At the ML-r²SCAN+rVV10 with HSE06 band edges level, the P vacancy in orthorhombic Sr5GeP2 (Pna21, no. 33) (in the growth limit that most favours this defect) (remark: further charges may be stable) shows a defect formation energy E^f for a mid-gap Fermi level of 0.5 eV.
According to an ML model of the study of a defect (r²SCAN, against HSE06's band edges), F at an interstitial site in hexagonal Mg3BN3 (magnesium boronitride) (P63/mmc, no. 194) (remark: further charges may be stable) has a defect formation enthalpy at mid-gap E_F under the growth conditions most favourable to the defect of 2.0 eV.
At the ML-r²SCAN+rVV10 with HSE06 band edges level, Ag on F's site in AgF3 (C2/c) (in the growth that favours it most) (remark: further charges may be stable) shows a defect formation energy E^f for a mid-gap Fermi level of 1.0 eV.
At the ML-r²SCAN+rVV10 with HSE06 band edges level, Y at the Ti position in monoclinic TiS2 (titanium disulphide) (C2, no. 5) (in the growth limit that most favours this defect) (remark: further charges may be stable) shows a defect formation energy E^f for a mid-gap Fermi level of 1.7 eV.
According to ML-r²SCAN+rVV10 with HSE06 band edges, In at the Mg position in monoclinic Ag2MgSnSeS3 (Cm, no. 8) (in the growth limit that most favours this defect) (remark: further charges may be stable) has a defect formation energy E^f for a mid-gap Fermi level of 0.3 eV.
According to ML-r²SCAN with HSE06 band edges, C at the O position in o-phosphoric anhydride (in the growth limit that most favours this defect) (remark: further charges may be stable) has a defect formation energy E^f for a mid-gap Fermi level of 3.7 eV.
According to ML-r²SCAN with HSE06 band edges, Ca at the Ir position in rhombohedral AlIrO3 (R3c, no. 161) (in the growth limit that most favours this defect) (remark: further charges may be stable) has a defect formation energy E^f for a mid-gap Fermi level of 0.7 eV.
According to an ML model of the study of a defect (r²SCAN+rVV10, against HSE06's band edges), Cl at an interstitial site in hexagonal CdZn4S5 (P63mc, no. 186) (remark: further charges may be stable) has a defect formation enthalpy at mid-gap E_F under the growth conditions most favourable to the defect of 2.7 eV.